## Mn2Na4Si3O10 (C2/c)
ML-HSE06 results
estimated band gap: 3.78 eV